Estimated by a model fitted to DFT

Crystal	Symmetry	Case	Functional	Result
baddeleyite-type HfO2	-	K incorporated on the Hf sublattice complexed with N incorporated on the O sublattice	estimated HSE06	Eb ((K_{Hf}–N_{O}) (q = +4) from K_{Hf} (q = 0) + N_{O} (q = +4), positive means attraction) 3.17 eV
monoclinic indium gallium zinc oxide InGaZnO4	P2/m, monoclinic	Sr incorporated on the Ga sublattice complexed with Ta incorporated on the In sublattice, atomically ordered alloy	ML-HSE06	Eb (EF at the CBM, positive means attraction) 0.71 eV
4H-SiC	P6_3mc, hexagonal	B incorporated on the C sublattice complexed with F incorporated on the C sublattice	surrogate HSE06	Eb ((B_{C}–F_{C}) (q = +2) from B_{C} (q = -1) + F_{C} (q = +3), positive means attraction) 1.59 eV
wurtzite GaN	P63mc	La on Ga's site next to Sc on Ga's site	estimated HSE06	Eb (EF at midgap, positive means attraction) 0.03 eV
2H-MoS2	P63/mmc	Ni on Mo's site next to interstitial Cr	estimated HSE06	Eb (EF at the VBM, positive means attraction) 0.92 eV
monoclinic Ga2O3	-	Te incorporated on the O sublattice complexed with Ti incorporated on the Ga sublattice	estimated HSE06	Eb (EF at the CBM, positive means attraction) 0.02 eV
sapphire (Al2O3)	-	Cd incorporated on the Al sublattice complexed with Si incorporated on the Al sublattice	ML-predicted HSE06	Eb ((Cd_{Al}–Si_{Al}) (q = +1) from Cd_{Al} (q = 0) + Si_{Al} (q = +1), positive means attraction) 0.22 eV
rutile SnO2	P42/mnm	S on O's site next to Sr on Sn's site	ML-predicted HSE06	Eb (EF at the VBM, positive means attraction) 3 eV
wurtzite ZnO	P63mc	C on Zn's site next to Mo on Zn's site	ML-predicted HSE06	Eb (neutral pair from neutral constituents, positive means attraction) 0.75 eV
zinc-blende SiGe	F-43m, cubic	Br incorporated on the Si sublattice complexed with Sn incorporated on the Ge sublattice, atomically ordered alloy	ML-predicted HSE06	Eb ((Br_{Si}–Sn_{Ge}) (q = +1) from Br_{Si} (q = +1) + Sn_{Ge} (q = 0), positive means attraction) 0.35 eV
zinc-blende GaAs	F-43m, cubic	Mo incorporated on the Ga sublattice complexed with W incorporated on the Ga sublattice	ML-estimated HSE06	Eb ((Mo_{Ga}–W_{Ga}) (q = +2) from Mo_{Ga} (q = +1) + W_{Ga} (q = +1), positive means attraction) 0.06 eV
diamond cubic Si	Fd-3m	interstitial H next to interstitial Mn	estimated HSE06	Eb ((H_{i}–Mn_{i}) (q = 0) from H_{i} (q = -1) + Mn_{i} (q = +1), positive means attraction) 1.9 eV
α-quartz SiO2	P3_221, trigonal	C incorporated on the O sublattice complexed with a Li interstitial defect	surrogate HSE06	Eb ((C_{O}–Li_{i}) (q = 0) from C_{O} (q = -1) + Li_{i} (q = +1), positive means attraction) 1.79 eV
hexagonal La2O3	P-3m1, trigonal	F incorporated on the O sublattice complexed with Fe incorporated on the La sublattice	ML-HSE06	Eb (EF at midgap, positive means attraction) 0.25 eV